{"formula": "RbNa2GdCl6", "sg": "C2, #5", "xc": "ML-HSE06", "estimated band gap [eV]": 6.29}
{"formula": "Rb2Li4BiSb", "sg": "Pmm2", "xc": "ML-HSE06", "estimated band gap [eV]": 1.08}